crystal  theory  remark  ε(0)
amorphous aluminum yttrium zirconium oxynitride (Al0.66Y0.19Zr0.15O1.069N0.337)  ML-r2SCAN meta-GGA  a learned potential made the glass  13.6
amorphous Hf54Fe20Y19Si7 oxynitride with 35% N  ML-r2SCAN meta-GGA  a learned potential made the glass  20.6
amorphous silicon yttrium boron aluminum oxynitride (Si0.54Y0.22B0.19Al0.05O1.244N0.351)  ML-r2SCAN meta-GGA  a learned potential made the glass  8.0
a-Si0.52Zn0.48O1.52  ML-r2SCAN meta-GGA  a learned potential made the glass  7.20
a-Te0.71Ge0.17As0.09Sb0.03  ML-r2SCAN meta-GGA  a learned potential made the glass  28.4
a-Y0.5Ta0.22B0.2Bi0.08O1.72  ML-r2SCAN meta-GGA  a learned potential made the glass  17.5
a-Si0.64La0.26Zr0.1O1.87  ML-r2SCAN meta-GGA  a learned potential made the glass  10.0
amorphous Ni35Al21Zn22Sn22 oxide  ML-r2SCAN meta-GGA  a learned potential made the glass  12.5
a-Se0.67Te0.15As0.13S0.05  ML-r2SCAN meta-GGA  a learned potential made the glass  13.0
a-Hf0.65Pb0.19Mg0.16O1.65  ML-r2SCAN meta-GGA  a learned potential made the glass  19.5
amorphous hafnium lanthanum barium aluminum oxynitride (Hf0.43La0.36Ba0.17Al0.04O1.31N0.213)  ML-r2SCAN meta-GGA  a learned potential made the glass  19.9
a-Te0.59Mg0.3S0.06Ta0.05  ML-r2SCAN meta-GGA  a learned potential made the glass  17.5